Calculated results with some random noise added

Task: estimate the approximate HSE06 hybrid DFT result for C on Al's site in α-Al2O3 in R-3c.
Answer: transition level above valence band (+2/+1) 0.51 eV

Task: estimate the approximate HSE06 hybrid DFT result for Li substituting for Ga paired with Fe substituting for Ga in GaN.
Answer: transition level above valence band (-1/-2) 0.86 eV